Values estimated by a neural network for known or invented materials

Co<sub>60</sub>Zr<sub>16</sub>B<sub>3</sub>P<sub>21</sub> metallic glass by ML-r²SCAN (remark: a learned potential made the glass) → formation energy -0.39 eV per atom
Pnma PtSi(011) on top of P6<sub>3</sub>/mcm Mn<sub>5</sub>Ge<sub>3</sub>(0001) by ML-r²SCAN+rVV10 (remark: this method failed a lab check) → work of separation (WoS) 2.59 J m-2
Sr<sub>2</sub>PaO<sub>4</sub> in I4/mmm by ML-HSE06 → predicted band gap E<sub>g</sub> 0.17 eV
OsRh<sub>2</sub> in P-3m1, (0001)-oriented surface by ML-r²SCAN+rVV10 → electron work function 5.17 eV
F-43m BAs(111)A/Fm-3m MgSe(100) heterostructure by ML-r²SCAN+rVV10 with HSE06 band edges → VBO (BAs − MgSe) 1.85 eV
LaTh<sub>2</sub>As<sub>3</sub>Te in P2<sub>1</sub>2<sub>1</sub>2<sub>1</sub> by ML-r²SCAN+rVV10 → heat of formation -1.62 eV per atom
Cd2BeTe3 in Cc, Sn on Cd's site, in the growth that favours it most by ML-r²SCAN+rVV10 with HSE06 band edges (remark: further charges may be stable) → formation energy with the Fermi level at midgap 1.25 eV
Sr<sub>3</sub>Be<sub>2</sub>Cd<sub>4</sub>As<sub>6</sub> in P-3m1 by ML-r²SCAN+rVV10 → B<sub>0</sub> 59 GPa